Estimates for ideal, clean interfaces

| Crystal | Functional | Remark | Result |
|---|---|---|---|
| cubic rubidium auride (110) on top of CrVO4-type indium vanadate (010) | ML-predicted r2SCAN+rVV10 | - | separation work 0.81 J m-2 |
| cubic silver bromide (100) on top of cation-ordered rock-salt lithium orthoniobate (100) | ML-predicted r2SCAN+rVV10 | - | separation work 0.36 J m-2 |
| hexagonal ruthenium (10-10) on top of rhombohedral LiRhO2 (10-14) | ML-predicted r2SCAN+rVV10 | this method failed a lab check: work of separation | separation work 2.8 J m-2 |
| palladium (001)/silica (111) (α-cristobalite structure) | ML-predicted r2SCAN+rVV10 | this method failed a lab check: a work of adhesion's change between two substrates | ideal work of separation (W_sep) 0.85 J m-2 |
| β-Co (111) on top of rhombohedral ZnPtF6 (01-12) | ML-predicted r2SCAN+rVV10 | this method failed a lab check: work of separation | separation work 0.94 J m-2 |
| orthorhombic Nb5B6 (010) on top of orthorhombic CaTi2O4 (010) | ML-predicted r2SCAN+rVV10 | - | separation work 3.91 J m-2 |
| cubic SrMg (100) on top of hexagonal InGaO3 (11-20) | ML-predicted r2SCAN+rVV10 | this method failed a lab check: work of separation | separation work 3.17 J m-2 |
| I4/mmm WSi2(001) on Fm-3m Au(110) | ML-predicted r2SCAN+rVV10 | - | separation work 2.77 J m-2 |
| cubic carbon (111) on top of trigonal magnesium antimonide (10-11) | ML-predicted r2SCAN+rVV10 | - | separation work 1.82 J m-2 |
| hexagonal sodium antimonide (0001) on top of cubic lanthanum aluminate (110) | ML-predicted r2SCAN+rVV10 | - | separation work 0.51 J m-2 |
| L12-ordered CuAu3 (110) on top of CsCl-type HoRh (100) | ML-predicted r2SCAN+rVV10 | - | separation work 3.48 J m-2 |
| P6/mmm ScB2(10-11) on Fm-3m Ag(100) | ML-predicted r2SCAN+rVV10 | - | separation work 2.25 J m-2 |
| trigonal MgBe2N2 (0001) on top of cubic silicon (111) | ML-predicted r2SCAN+rVV10 | - | separation work 0.95 J m-2 |
| cubic YIr2 (100) on top of CaCu5-type YCo5 (10-10) | ML-predicted r2SCAN+rVV10 | - | separation work 4.02 J m-2 |
| titanium (0001)/niobium nitride (110) (rock salt type) | ML-predicted r2SCAN+rVV10 | this method has passed no lab check, and failed one on pairs that react | ideal work of separation (W_sep) 4.63 J m-2 |
| Cu3Au (111)/dimolybdenum nitride (100) (anti-anatase type) | ML-predicted r2SCAN+rVV10 | this method has passed no lab check, and failed one on pairs that react | ideal work of separation (W_sep) 2.94 J m-2 |
| cubic dititanium carbide (111) on top of cubic gallium nitride (111)A | ML-predicted r2SCAN+rVV10 | this method failed a lab check: work of separation | separation work 5.61 J m-2 |
| monoclinic Pd5B2 (100) on top of tetragonal pentatantalum trisilicide (101) | ML-predicted r2SCAN+rVV10 | - | separation work 4.31 J m-2 |
| tetragonal CuMnAs (001) on top of cubic iron disulfide (100) | ML-predicted r2SCAN+rVV10 | this method failed a lab check: work of separation | separation work 1.9 J m-2 |
| cubic germanium (100) on top of orthorhombic LaOS (201) | ML-predicted r2SCAN+rVV10 | - | separation work 1.64 J m-2 |
| tetragonal strontium disulfide (100) on top of orthorhombic copper zinc silicon sulfide (010) | ML-predicted r2SCAN+rVV10 | - | separation work 0.99 J m-2 |
| Fm-3m TiN(100) on P-3m1 CaZn2As2(0001) | ML-predicted r2SCAN+rVV10 | this method failed a lab check: work of separation | separation work 0.9 J m-2 |
| tetragonal Nb5Se4 (110) on top of cubic FeNi3 (110) | ML-predicted r2SCAN+rVV10 | - | separation work 2.58 J m-2 |
| tetragonal titanium diantimonide (110) on top of hexagonal ruthenium (10-11) | ML-predicted r2SCAN+rVV10 | - | separation work 3.92 J m-2 |
| tetragonal zirconium monosulfide (001) on top of trigonal silicon ditelluride (10-10) | ML-predicted r2SCAN+rVV10 | - | separation work 0.64 J m-2 |
| Pmc21 AlGaN2(010) [wurtzite (10-10)] on P63/mmc GaS(0001) | ML-predicted r2SCAN+rVV10 | - | separation work 0.36 J m-2 |
| cubic Mo3Ge (100) on top of cubic thorium mononitride (110) | ML-predicted r2SCAN+rVV10 | - | separation work 3.19 J m-2 |
| lanthanum (111)/Ta-ended ditantalum nitride (0001) (ε-Fe2N type) | ML-predicted r2SCAN+rVV10 | this method has passed no lab check, and failed one on pairs that react | ideal work of separation (W_sep) 3.21 J m-2 |
| Pm-3m HoHg(110) on I4/mmm BaO2(001) | ML-predicted r2SCAN+rVV10 | this method failed a lab check: work of separation | separation work 3.52 J m-2 |
| P6/mmm MgB2(0001) on Fm-3m Cs2GeF6(111) | ML-predicted r2SCAN+rVV10 | this method failed a lab check: work of separation | separation work 0.27 J m-2 |
| silver (111)/Sr-ended strontium zirconate (010) (orthorhombic perovskite type) | ML-predicted r2SCAN+rVV10 | this method failed a lab check: a work of adhesion's change between two substrates | ideal work of separation (W_sep) 0.75 J m-2 |
| tetragonal molybdenum disilicide (110) on top of trigonal neodymium oxyselenide (0001) | ML-predicted r2SCAN+rVV10 | this method failed a lab check: work of separation | separation work 1.22 J m-2 |